Compound, Space group, Method, Result
La6MgGa, I4/mmm, ML-r²SCAN, plasma frequency 2.6 eV
Sr2Ca5Al2, Cmce, ML-r²SCAN, plasma frequency 2.1 eV
HgCdPd4Te12, P-1, ML-r²SCAN, plasma frequency 2.9 eV
Ca8Ga8Ir9Pd16Au3, Cmmm, ML-r²SCAN, plasma frequency 3.0 eV
MnNiRhZn, P-6m2, ML-r²SCAN, plasma frequency 3.9 eV
La3Pt7Ga4, C2/m, ML-r²SCAN, plasma frequency 3.0 eV
InSb2, Pa-3, ML-r²SCAN, plasma frequency 4.3 eV
Sc7Ge3N3, P63mc, ML-r²SCAN, plasma frequency 2.7 eV
ordered Ta0.5Nb3.5GeSe8, P3m1, ML-r2SCAN+rVV10, plasma frequency 1.3 eV
Ni6Cu5Sn, Cmmm, ML-r²SCAN, plasma frequency 4.8 eV
PaYGe, Pnma, "ML-r2SCAN, from the Fermi surface", average plasma frequency ω_p 1.5 eV
Ag2Ga2Bi, I4/mmm, ML-r²SCAN, plasma frequency 7.1 eV
Ca6MgGa5, Cmmm, ML-r²SCAN, plasma frequency 4.9 eV
MgIrSn, Cm, ML-r²SCAN, plasma frequency 4.0 eV
GaCrRhO6, P63/mmc, ML-r²SCAN, plasma frequency 1.4 eV
Dy4CrGa12, Im-3m, ML-r²SCAN, plasma frequency 3.8 eV
VHfGaC, P63mc, ML-r²SCAN, plasma frequency 3.3 eV
Zn10Cd4In2Ag4Au9, Pmma, ML-r²SCAN, plasma frequency 6.1 eV
K2LiPd2O6, C2/m, ML-r²SCAN, plasma frequency 0.8 eV
CoRhPd2As2, P-4m2, ML-r²SCAN, plasma frequency 2.8 eV
Sr2Rh4ZnLa3, P-4m2, ML-r²SCAN, plasma frequency 2.8 eV
ScZr2FeCu2In3, Amm2, ML-r²SCAN, plasma frequency 1.9 eV
NbPd6Mg, P4/mmm, ML-r²SCAN, plasma frequency 3.5 eV
Au3Sb, Cmcm, ML-r²SCAN, plasma frequency 5.6 eV
Nb12AuAl3, Fddd, ML-r²SCAN, plasma frequency 3.0 eV
CeCoC2, Amm2, ML-r²SCAN, Drude plasma frequency calculated with r2SCAN 1.4 eV
Nb4SbAs2P, P-6m2, ML-r²SCAN, plasma frequency 2.6 eV
ScGaZn, Cmcm, "an ML model of the bands' velocities (r2SCAN, with PBEsol's spin-orbit correction)", Drude plasma frequency calculated with r2SCAN 4.0 eV
MnCdNiPt, P2/m, ML-r²SCAN, plasma frequency 4.7 eV
ThHg3, P63/mmc, ML-r²SCAN, plasma frequency 4.4 eV
Fe2Sn, Pnma, ML-r²SCAN, plasma frequency 4.7 eV
Co2Mg5Ir, Immm, ML-r²SCAN, plasma frequency 3.4 eV